{"formula": "CoF₂(100) with a CsBr(110) overlayer, lattice match 2", "xc": "ML-r2SCAN+rVV10", "remark": "this method failed a lab check", "work of interfacial separation [J/m2]": 0.4}
{"formula": "AlGaSb₂(001) (P4̄m2) [zincblende (100)] with a Ge₄As₂Te₇(0001) overlayer", "xc": "ML-r2SCAN+rVV10", "remark": "this method failed a lab check", "work of interfacial separation [J/m2]": 0.4}
{"formula": "cubic TaN(100) with a Ta₂AlC(0001) overlayer", "xc": "ML-r2SCAN+rVV10", "remark": "this method failed a lab check", "work of interfacial separation [J/m2]": 3.8}
{"formula": "rhombohedral Al₂O₃(011̄2) with a B₆O(0001) overlayer, lattice match 2", "xc": "ML-r2SCAN+rVV10", "remark": "this method failed a lab check", "work of interfacial separation [J/m2]": 2.4}